# Machine-learning estimates for materials that may not exist

Within ML-HSE06+SOC, the Ga0.1875In0.8125As–GaP0.0625As0.9375 heterointerface on a (001) AlSb substrate (remark: this method failed a lab check) is found to have a CBO (GaAs0.9375P0.0625 relative to In0.8125Ga0.1875As) of 0.2 eV. the Zn0.9375Cd0.0625S0.6875Te0.3125–GaSb0.5625As0.4375 heterointerface on a (110) InP substrate was studied in ML-HSE06+SOC (remark: this method failed a lab check), where its CBO (GaAs0.4375Sb0.5625 relative to Zn0.9375Cd0.0625S0.6875Te0.3125) equals 0.1 eV. In0.25Al0.5Ga0.25Sb/GaSb on Al0.3125Ga0.6875Sb(001) was studied in ML-HSE06+SOC (remark: this method failed a lab check), where its CBO (GaSb relative to In0.25Al0.5Ga0.25Sb) equals -0.4 eV. the Al0.1875In0.8125P–In0.625Al0.375As0.8125P0.1875 heterointerface on a (110) InP substrate was studied in ML-HSE06+SOC (remark: this method failed a lab check), where its CBO (In0.625Al0.375As0.8125P0.1875 relative to In0.8125Al0.1875P) equals 0.0 eV. Within ML-HSE06+SOC, In0.1875Ga0.8125P/Al0.9375Ga0.0625Sb on InAs(001) (remark: this method failed a lab check) is found to have a CBO (Al0.9375Ga0.0625Sb relative to In0.1875Ga0.8125P) of 0.9 eV. Within ML-HSE06+SOC, the Ga0.6875In0.3125As–Ge0.96875Si0.03125 heterointerface on a (001) InP substrate (remark: this method failed a lab check) is found to have a CBO (Si0.03125Ge0.96875 relative to In0.3125Ga0.6875As) of 0.1 eV. Within ML-HSE06+SOC, the Si0.15625Ge0.8125Sn0.03125–Ga0.125Al0.875As heterointerface on a (001) GaAs substrate (remark: this method failed a lab check) is found to have a CBO (Al0.875Ga0.125As relative to Si0.15625Ge0.8125Sn0.03125) of 0.0 eV. Within ML-HSE06+SOC, In0.375Al0.625Sb/In0.625Al0.375Sb on In0.625Ga0.375Sb(001) (remark: this method failed a lab check) is found to have a CBO (In0.625Al0.375Sb relative to In0.375Al0.625Sb) of -0.3 eV. Within ML-HSE06+SOC, the Al0.0625Ga0.9375As0.5625Sb0.4375–Ge heterointerface on a (001) GaAs substrate (remark: this method failed a lab check) is found to have a CBO (Ge relative to Al0.0625Ga0.9375As0.5625Sb0.4375) of -0.1 eV. Within ML-HSE06+SOC, the Al0.9375Ga0.0625As0.125P0.875–Ga0.5625In0.4375As heterointerface on a (001) GaAs substrate (remark: this method failed a lab check) is found to have a CBO (In0.4375Ga0.5625As relative to Al0.9375Ga0.0625As0.125P0.875) of -0.1 eV. Within ML-HSE06+SOC, the Mg0.75Hg0.25S–Si heterointerface on a (001) Si0.3125Ge0.6875 substrate (remark: this method failed a lab check) is found to have a CBO (Si relative to Hg0.25Mg0.75S) of -0.3 eV. Within ML-HSE06+SOC, Hg0.4375Zn0.4375Cd0.125Te/Hg0.5625Mg0.4375Te on CdS0.25Te0.75(001) (remark: this method failed a lab check) is found to have a CBO (Hg0.5625Mg0.4375Te relative to Hg0.4375Zn0.4375Cd0.125Te) of 0.1 eV. In0.75Al0.25As/In0.5Al0.5As0.375P0.625 on GaAs(001) was studied in ML-HSE06+SOC (remark: this method failed a lab check), where its CBO (In0.5Al0.5As0.375P0.625 relative to In0.75Al0.25As) equals 0.5 eV. Within ML-HSE06+SOC, the AlSb0.6875P0.3125–In0.4375Al0.125Ga0.4375As heterointerface on a (001) GaAs substrate (remark: this method failed a lab check) is found to have a CBO (In0.4375Al0.125Ga0.4375As relative to AlP0.3125Sb0.6875) of -0.2 eV. Within ML-HSE06+SOC, the Ga0.1875In0.8125As–Al0.125In0.875P heterointerface on a (001) InAs substrate (remark: this method failed a lab check) is found to have a CBO (In0.875Al0.125P relative to In0.8125Ga0.1875As) of 0.6 eV. In0.5625Ga0.4375As/In0.25Al0.75Sb on In0.25Al0.75Sb(001) was studied in ML-HSE06+SOC (remark: this method failed a lab check), where its CBO (In0.25Al0.75Sb relative to In0.5625Ga0.4375As) equals 1.5 eV. the In0.1875Ga0.8125As0.25Sb0.75–Ga0.25In0.75As heterointerface on a (001) InP0.875Sb0.125 substrate was studied in ML-HSE06+SOC (remark: this method failed a lab check), where its CBO (In0.75Ga0.25As relative to In0.1875Ga0.8125As0.25Sb0.75) equals -0.6 eV. the Al0.125In0.875P–Hg0.125Cd0.8125Mg0.0625Se heterointerface on a (001) GaSb substrate was studied in ML-HSE06+SOC (remark: this method failed a lab check), where its CBO (Hg0.125Cd0.8125Mg0.0625Se relative to In0.875Al0.125P) equals -0.4 eV. Within ML-HSE06+SOC, AlAs0.3125Sb0.6875/InP on Hg0.6875Zn0.3125Se(001) (remark: this method failed a lab check) is found to have a CBO (InP relative to AlAs0.3125Sb0.6875) of -0.7 eV. In0.5Ga0.5As0.0625Sb0.9375/Zn0.5Mg0.5Se0.4375Te0.5625 on In0.275Al0.725As(001) was studied in ML-HSE06+SOC (remark: this method failed a lab check), where its CBO (Zn0.5Mg0.5Se0.4375Te0.5625 relative to In0.5Ga0.5As0.0625Sb0.9375) equals 0.5 eV. Within ML-HSE06+SOC, Al0.5625Ga0.4375As0.625Sb0.375/In0.1875Al0.5625Ga0.25As0.375P0.625 on GaAs(001) (remark: this method failed a lab check) is found to have a CBO (In0.1875Al0.5625Ga0.25As0.375P0.625 relative to Al0.5625Ga0.4375As0.625Sb0.375) of -0.2 eV. AlAs0.9375P0.0625/In0.4375Al0.5625As0.4375P0.5625 on GaAs(001) was studied in ML-HSE06+SOC (remark: this method failed a lab check), where its CBO (In0.4375Al0.5625As0.4375P0.5625 relative to AlAs0.9375P0.0625) equals 0.1 eV. the Ge0.71875Si0.28125–Ge0.9375Si0.0625 heterointerface on a (001) Si0.6875Ge0.3125 substrate was studied in ML-HSE06+SOC (remark: this method failed a lab check), where its CBO (Si0.0625Ge0.9375 relative to Si0.28125Ge0.71875) equals 0.1 eV. Within ML-HSE06+SOC, the ZnTe0.875S0.125–Al0.8125In0.1875P heterointerface on a (001) GaAs substrate (remark: this method failed a lab check) is found to have a CBO (In0.1875Al0.8125P relative to ZnS0.125Te0.875) of -0.7 eV. Within ML-HSE06+SOC, GaAs0.5Sb0.5/In0.8125Al0.1875As0.9375P0.0625 on InP(001) (remark: this method failed a lab check) is found to have a CBO (In0.8125Al0.1875As0.9375P0.0625 relative to GaAs0.5Sb0.5) of -0.4 eV. Within ML-HSE06+SOC, the Ga0.5625Al0.4375As–Si0.3125Ge0.625Sn0.0625 heterointerface on a (110) Ge substrate (remark: this method failed a lab check) is found to have a CBO (Si0.3125Ge0.625Sn0.0625 relative to Al0.4375Ga0.5625As) of -0.4 eV. In0.375Ga0.625As0.875Sb0.125/AlAs0.1875Sb0.8125 on GaSb(110) was studied in ML-HSE06+SOC (remark: this method failed a lab check), where its CBO (AlAs0.1875Sb0.8125 relative to In0.375Ga0.625As0.875Sb0.125) equals 1.4 eV. Within ML-HSE06+SOC, the Hg0.625Mg0.375S0.8125Se0.1875–Al0.0625In0.9375P heterointerface on a (001) GaSb substrate (remark: this method failed a lab check) is found to have a CBO (In0.9375Al0.0625P relative to Hg0.625Mg0.375S0.8125Se0.1875) of 0.5 eV. the AlAs–Mg0.125Zn0.875S heterointerface on a (001) InP substrate was studied in ML-HSE06+SOC (remark: this method failed a lab check), where its CBO (Zn0.875Mg0.125S relative to AlAs) equals -0.1 eV. Within ML-HSE06+SOC, In0.25Ga0.75As0.0625Sb0.9375/AlSb on CdTe(001) (remark: this method failed a lab check) is found to have a CBO (AlSb relative to In0.25Ga0.75As0.0625Sb0.9375) of 0.8 eV. Within ML-HSE06+SOC, the Zn0.3125Cd0.6875Se0.875Te0.125–AlAs heterointerface on a (001) InAs substrate (remark: this method failed a lab check) is found to have a CBO (AlAs relative to Zn0.3125Cd0.6875Se0.875Te0.125) of 0.5 eV. Within ML-HSE06+SOC, the Ga0.1875In0.8125As–In0.1875Al0.8125As0.75Sb0.25 heterointerface on a (001) InAs0.375P0.625 substrate (remark: this method failed a lab check) is found to have a CBO (In0.1875Al0.8125As0.75Sb0.25 relative to In0.8125Ga0.1875As) of 1.1 eV.